Source of all values: a machine-learned model estimating the named method's output, not calculations or measurements. Some random noise has been added.

The entry for one Sc atom in place of a host Si atom next to a substitutional Ti atom in silicon records the ML-predicted HSE06 neutral-pair binding energy (positive when the pair is more stable than its separate neutral parts) as 2.37 eV.
When a single Hf interstitial in the first coordination shell of a single vacancy in silicon is treated with ML-predicted HSE06, the neutral-state binding energy is about 2.8 eV.
The ML-predicted HSE06 number for the association energy (energy released on pairing, with all species neutral) of a pair of adjacent defects in germanium comprising a single Ni interstitial and the vanadium interstitial is 1.0 eV.
If you need the association energy (energy released on pairing, with all species neutral) for a vacant Ge site and substitutional Ca on the Si site side by side in SiGe, ordered as zinc blende (the real alloy is random), ML-predicted HSE06 gives about 2.68 eV.
For one S atom in place of a host Si atom and a single Ga atom replacing Si in adjacent positions in the silicon lattice, we find the ML-predicted HSE06 neutral binding energy (referenced to the two isolated neutral defects, positive if pairing is favoured) to be 2.35 eV.
For the nearest-neighbour pair of a single Pd interstitial and Co on the Ge sublattice in Ge (Fd-3m), the binding energy (cost of moving the two defects far apart, all species neutral) at the ML-predicted HSE06 level of theory is 1.6 eV.
Density functional theory with ML-predicted HSE06 puts the neutral-pair binding energy for Li on the Ge sublattice and substitutional Al on the Si site on neighbouring sites in SiGe at 1.2 eV.
The ML-predicted HSE06 prediction for the pair binding energy of substitutional Br on the Ge site and one Al atom in an interstitial position in adjacent positions in the SiGe, ordered as zinc blende (the real alloy is random) lattice (remark: all defects neutral) is 3.2 eV.
